Predictions of a model fitted to DFT

We ran ML-r²SCAN+rVV10 on MgH12C6S5N6O5 [P-1] and found that its energy of the next conduction band above the lowest one is 0.1 eV.
When SbTeI [C2/m] is calculated with ML-r²SCAN+rVV10, the energy of the next conduction band above the lowest one is 0.5 eV.
When Fr2KScI6 [Fm-3m] is calculated with ML-r²SCAN+rVV10, the energy of the next conduction band above the lowest one is 0.0 eV.
When Zn$_9$Se$_8$Cl$_2$ [P4$_2$/nmc] is calculated with ML-r²SCAN+rVV10, the energy of the next conduction band above the lowest one is 0.5 eV.
When K2PdTe2 [Immm] is calculated with ML-r²SCAN+rVV10, the energy of the next conduction band above the lowest one is 2.6 eV.
We ran ML-DFT (r2SCAN) on Na10EuSn12 [I-43m] and found that its energy of the next conduction band above the lowest one is 0.1 eV.
When Zn$_4$PSe$_2$I [I$\bar{4}$2m] is calculated with ML-DFT (r2SCAN), the energy of the next conduction band above the lowest one is 0.8 eV.
When Na$_2$CdH$_4$ [Pnma] is calculated with ML-DFT (r2SCAN), the energy of the next conduction band above the lowest one is 0.1 eV.
When Ca$_3$PbAu$_8$F$_{32}$ [P$\bar{1}$] is calculated with ML-DFT (r2SCAN), the energy of the next conduction band above the lowest one is 0.1 eV.
When Ti$_2$Pt$_2$GaBi [I$\bar{4}$2d] is calculated with ML-DFT (r2SCAN), the energy of the next conduction band above the lowest one is 0.0 eV.
When KH2AsO4 [P21] is calculated with ML-DFT (r2SCAN), the energy of the next conduction band above the lowest one is 1.7 eV.
We ran ML-DFT (r2SCAN) on CsSr$_2$RuO$_6$ [P$\bar{1}$] and found that its energy of the next conduction band above the lowest one is 0.2 eV.
We ran ML-r²SCAN+rVV10 on ordered SrI$_{0.5}$Cl$_{1.5}$ [C2/m] and found that its energy of the next conduction band above the lowest one is 0.4 eV.
When B$_{10}$TeH$_{13}$S [P$\bar{1}$] is calculated with ML-r²SCAN+rVV10, the energy of the next conduction band above the lowest one is 0.1 eV.
When Ag$_2$ZnScF$_7$ [Imm2] is calculated with ML-DFT (r2SCAN), the energy of the next conduction band above the lowest one is 2.6 eV.
When CaSr2Sc2O6 [I4/mmm] is calculated with ML-DFT (r2SCAN), the energy of the next conduction band above the lowest one is 0.9 eV.
When Y$_2$WO$_6$ [Immm] is calculated with ML-DFT (r2SCAN), the energy of the next conduction band above the lowest one is 0.2 eV.
We ran ML-r²SCAN+rVV10 on C22H28As2N4O2AuTe2 [P-1] and found that its energy of the next conduction band above the lowest one is 0.5 eV.
When AgNi$_2$InSe$_4$ [I$\bar{4}$2m] is calculated with ML-DFT (r2SCAN), the energy of the next conduction band above the lowest one is 0.5 eV.
We ran ML-r²SCAN+rVV10 on RbHgAuS$_2$ [P2/c] and found that its energy of the next conduction band above the lowest one is 0.3 eV.
We ran ML-DFT (r2SCAN) on CsPaB2S6 [Pmn21] and found that its energy of the next conduction band above the lowest one is 0.0 eV.
We ran ML-DFT (r2SCAN) on SrZrF$_6$ [R$\bar{3}$] and found that its energy of the next conduction band above the lowest one is 0.0 eV.
We ran ML-DFT (r2SCAN) on CaBi2F8 [C2/m] and found that its energy of the next conduction band above the lowest one is 0.7 eV.
We ran ML-r²SCAN+U on NbVFeCoO$_7$ [P1] and found that its energy of the next conduction band above the lowest one is 0.1 eV.